Every entry in this file is a machine-learned estimate of what the listed functional would return, not a calculated or measured result. Some random noise has been added.

The entry for Ti in an interstitial position paired with vanadium in an interstitial position in rhombohedral perovskite lanthanum aluminate records the estimated hybrid DFT (HSE06) pair binding energy for neutral pair from neutral constituents (positive if bound) as about 1.70 eV.
The estimated hybrid DFT (HSE06) result for the complex binding energy (positive means attraction) for neutral defects of a pair made of a silicon dopant on a tellurium site and a lanthanum dopant on a cadmium site (Si_Te–La_Cd) in zincblende cadmium(II) telluride (F-43m, no. 216) is 1.2 eV.
For As on O's site next to Nb on Sn's site in alpha-SnO (P4/nmm), the binding energy (positive if they attract) (between neutral defects) at the estimated hybrid DFT (HSE06) level of theory is 1.08 eV.
The estimated hybrid DFT (HSE06) binding energy (positive if they attract) (between neutral defects) for a pair made of a bismuth-on-zinc substitution and a hafnium interstitial defect in wurtzite zinc monoxide (P6₃mc, hexagonal) is 0.8 eV.
The estimated hybrid DFT (HSE06) number for the binding energy (positive if they attract) (between neutral defects) of C on P's site next to O on P's site in zinc-blende GaP (F-43m) is about 2.16 eV.
Checked the estimated hybrid DFT (HSE06) association energy for neutral pair from neutral constituents (positive = bound) for the palladium-sodium pair ($\mathrm{Pd_{i}}$–$\mathrm{Na_{i}}$) in tetragonal ZrSiO$_4$ (zirconium orthosilicate) (I4$_1$/amd, no. 141) and got 1.16 eV.
At the estimated hybrid DFT (HSE06) level, the pair binding energy (isolated defects minus complex) for neutral defects for vanadium at an interstitial site complexed with Na at an interstitial site in wurtzite GaN is 1.2 eV.
For a defect pair of lanthanum-site antimony and a lanthanum-site vacancy in rhombohedral perovskite lanthanum aluminate, estimated hybrid DFT (HSE06) gives the binding energy (positive if they attract) (between neutral defects) as 3.3 eV.
The short answer is that the estimated hybrid DFT (HSE06) binding energy (> 0 is attractive) for neutral pair from neutral constituents for a B(i)-B(Sr) pair in antiferrodistortive TiSrO3 is 1.1 eV.
The entry for a complex of interstitial B and Mn incorporated on the Y sublattice in C-type Y₂O₃ records the estimated hybrid DFT (HSE06) binding energy for neutral defects (energy cost of separating the pair) as 3.4 eV.
